# Approximate values from a learned model for real and hypothetical materials

GaAs$_{0.75}$P$_{0.25}$/In$_{0.1875}$Ga$_{0.8125}$As$_{0.75}$Sb$_{0.25}$, coherently strained to (001)-oriented MgS$_{0.5}$Se$_{0.375}$Te$_{0.125}$ by ML-HSE06+SOC (remark: this method failed a lab check) -> barrier height for electrons going from GaAs$_{0.75}$P$_{0.25}$ to In$_{0.1875}$Ga$_{0.8125}$As$_{0.75}$Sb$_{0.25}$ -0.18 eV
Zr$_5$CoSb$_3$(0001) slab (#193) by ML-r²SCAN -> work function Φ 3.31 eV